Machine-learning estimates, not calculations

ML-predicted HSE06 predicts that a vacancy of N next to interstitial Cu in h-BN [P63/mmc] has a binding energy (positive if they attract) (v_N(+1) + Cu_i(+1) → v_N–Cu_i(+2)) of 0.11 eV.
ML-HSE06 gives a complex of a Be_C substitution and substitutional In on the C sublattice in diamond (remark: shallow levels aren't counted) a 0/-1 level, VBM-referenced of 2.3 eV.
estimated r2SCAN gives the -4 state of vacancy-mediated Cd_Ga (V_Ga partner) in wurtzite GaN a migration energy of 2.22 eV.
ML-estimated r2SCAN gives interstitial Mn atoms carrying total charge +1 in Si3N4 [P63/m] (β-phase) a kinetic barrier to long-range diffusion of 0.31 eV.
ML-estimated HSE06 gives Be substituting for Al next to the Sn_Al substitutional defect in α-Al2O3 (remark: shallow levels aren't counted) an energy of the 0/-2 transition above the valence band top of 6.26 eV.
ML-estimated HSE06 predicts that the 1NN complex of Pd on the Si sublattice with Zn substituting for Si in Si-I has a binding energy associated with Pd_Si(0) + Zn_Si(-1) → Pd_Si–Zn_Si(-1) of 1.36 eV.
ML-estimated HSE06 gives the Cd_Zr-Te_O pair in monoclinic ZrO2 an association energy for Cd_Zr(0) + Te_O(+6) → Cd_Zr–Te_O(+6) of 2.29 eV.
ML-predicted HSE06 predicts that a complex of the Ti_In substitutional defect and P at a site normally held by In at nearest-neighbour separation in bixbyite In2O3 has a complex binding energy for total charge +1 of 0.37 eV.
estimated HSE06 gives a Ni interstitial beside Be in place of one Hf atom in monoclinic HfO2 a charge-conserving binding energy for Be_Hf(0) + Ni_i(+2) → Be_Hf–Ni_i(+2) of 2.26 eV.
ML-estimated HSE06 predicts that Sr in interstitial configuration with charge +2 in InGaZnO4 [P2/m] (ordered crystalline) has an energy barrier for diffusion (excluding formation) of 1.2 eV.
ML-HSE06 gives Cu at a site normally held by Zn directly beside interstitial Co in zinc-blende ZnSe (remark: shallow levels aren't counted) a transition level for +2/+1 relative to the VBM of 0.08 eV.
ML-HSE06 gives a vacancy left by a missing O atom directly beside Mg substituting for Zr in HfZrO4 [Pc] (an ordered alloy) a binding energy evaluated at the conduction band's bottom of -0.47 eV.
ML-HSE06 predicts that the Bi_Ge substitutional defect in the first coordination shell of Re substituting for Ge in diamond-cubic Ge has an energy released by the reaction Bi_Ge(+1) + Re_Ge(0) + e⁻ → Bi_Ge–Re_Ge(0) of 0.61 eV.
ML-estimated HSE06 gives Fe on Al's site next to Ga on Al's site in wurtzite AlN [P63mc] an equilibrium binding energy at the conduction band's bottom of -0.01 eV.
surrogate HSE06 gives Se on O's site next to interstitial N in rutile GeO2 [P42/mnm] a binding energy (attraction positive) for Se_O(0) + N_i(0) → Se_O–N_i(0) of -0.1 eV.
ML-HSE06 predicts that the first-neighbour pair formed by a single K interstitial and the F-on-Si substitution in 4H-SiC has a complex binding energy with E_F at mid-gap of 1.06 eV.